PdN [P-6m2, no. 187] was studied in ML-DFT-r2SCAN, where its daylight transmission at 10 nm thickness equals 36.9 %.